Surrogate-model predictions for real and hypothetical materials (not simulated directly)

[ML-HSE06] NiTb2SnO6 in No. 146: electronic permittivity = 4.03
[ML-r2SCAN] Dy2OSe2 in No. 14: electronic permittivity = 6.48